Estimates, from a fitted model

For each compound: ML-estimated formation enthalpy [eV/atom]; ML-estimated melting point T_m [K]
YCl2 (Fm-3m) -2.31 1034
SmOF (samarium oxyfluoride) (P2₁/c) -4.18 2389
Dy₃TaO₂F₁₀ -4.03 1449
NiIn₂ -0.20 1048
BaLiN -0.57 1065
Co₃F₈Pd -2.18 1237
LaNb₃O₉ -3.11 1850
Ga2Ru3 -0.26 1679
Cd2Si 0.02 854
Gd₃Bi₅O₁₂ -2.23 1544
NdTmO3 -3.85 2465
Ca₁₁Sb₁₀ -1.03 1518
Ta₂Mn₄W₂Se₁₃ -0.76 1422
BaB₂H₈ -0.38 721
SrLu₂Br₂Cl₆ -2.51 942
Zn0.98Mo0.02O -1.81 2113